# Approximate values from a learned model for possibly hypothetical materials (not first-principles results)

Sr4ZnO5 [Pnma] by ML-r²SCAN => electronic dielectric permittivity εel (r2SCAN meta-GGA) 3.68
MgPtTeO6 [P4_2nm] by ML-HSE => high-frequency dielectric constant ε∞ 4.82
(TiO)2(Ta2O4)(OH)2·2H2O [P-1] by ML-HSE => high-frequency dielectric constant ε∞ 3.91
Cs3RbRe2N6 (cesium rubidium rhenium nitride) [C2/m] by ML-r²SCAN => electronic dielectric permittivity εel (r2SCAN meta-GGA) 4.16
ScSeI [Pmmn] by ML-r²SCAN => electronic dielectric permittivity εel (r2SCAN meta-GGA) 6.12
K2Ca2(ZrO3)3 [Amm2] by ML-r²SCAN => high-frequency dielectric constant ε∞ 3.79
Cs3AgTe (cesium silver telluride) [P4/nmm] by ML-r²SCAN => electronic dielectric permittivity εel (r2SCAN meta-GGA) 4.38
YScIn6Se12 (yttrium scandium indium selenide) [C2/m] by ML-r²SCAN => electronic dielectric permittivity εel (r2SCAN meta-GGA) 8.5
Zn2HfO4 (zinc hafnium oxide) [P4_122] by ML-r²SCAN => high-frequency dielectric constant ε∞ 4.11
Cd2CCr2O6Cl2·5H2O [P-1] by ML-r²SCAN => electronic dielectric permittivity εel (r2SCAN meta-GGA) 2.93
Cs4NiCoSbP3 [Imm2] by ML-r²SCAN => electronic dielectric permittivity εel (r2SCAN meta-GGA) 7.62
Rb2InP2S7 [C2/m] by ML-HSE => high-frequency dielectric constant ε∞ 4.01
CsSnS3 (cesium tin sulfide) [P-1] by ML-r²SCAN => electronic dielectric permittivity εel (r2SCAN meta-GGA) 4.50
BaSrTa2Nb2O12 [Pc] by ML-r²SCANh => high-frequency dielectric constant ε∞ 4.60
AlMo4S8 (aluminum molybdenum sulfide) [R3m] by ML-r²SCAN and r²SCAN+rVV10 => high-frequency dielectric constant ε∞ 10.5
C8H4Cu2IN5 [C2/c] by ML-r²SCAN => electronic dielectric permittivity εel (r2SCAN meta-GGA) 4.01
NdYTa2O8 [Cccm] by ML-r²SCANh => high-frequency dielectric constant ε∞ 4.06
Ra3Si4P6 [P2_1/m] by ML-r²SCAN => high-frequency dielectric constant ε∞ 8.4
Nd2ZnO4 (neodymium zinc oxide) [P1] by ML-r²SCAN => electronic dielectric permittivity εel (r2SCAN meta-GGA) 4.25
ordered CdTe0.5S0.5 [P-4m2] by ML-HSE06, on the structure from r²SCAN+rVV10 => optical dielectric constant ε∞ calculated with HSE06 6.30
CdGa2S4 (cadmium gallium sulfide) [I-4] by ML-r²SCAN => electronic dielectric permittivity εel (r2SCAN meta-GGA) 5.30
Sm2O3 [P-3m1] by ML-HSE => high-frequency dielectric constant ε∞ 4.09
CsCa2Br5 (cesium calcium bromide) [Immm] by ML-r²SCAN and r²SCAN+rVV10 => high-frequency dielectric constant ε∞ 2.99
C16H10O2S [P-1] by ML-r²SCAN => high-frequency dielectric constant ε∞ 3.40
Li3TaO4 [P2/c] by ML-r²SCAN => high-frequency dielectric constant ε∞ 3.57
AcLaTi2O7 (actinium lanthanum titanium oxide) [P4_2/nnm] by ML-HSE06, on the structure from r²SCAN => optical dielectric constant ε∞ calculated with HSE06 4.97
CaCoF6 (calcium cobalt fluoride) [P-1] by ML-r²SCAN+U and HSE06 => high-frequency dielectric constant ε∞ 2.64
Sr4GeO6 [R-3c] by ML-r²SCANh => high-frequency dielectric constant ε∞ 3.51
Ge4TeS3 [P-1] by ML-r²SCAN => electronic dielectric permittivity εel (r2SCAN meta-GGA) 13.3
CdIn4As4Te [I-4] by ML-r²SCAN => electronic dielectric permittivity εel (r2SCAN meta-GGA) 12.8
BaZnSbF [I-4m2] by ML-r²SCAN and r²SCAN+rVV10 => high-frequency dielectric constant ε∞ 8.8
CaPr2BeO5 (calcium praseodymium beryllium oxide) [Pna2_1] by ML-HSE => high-frequency dielectric constant ε∞ 3.99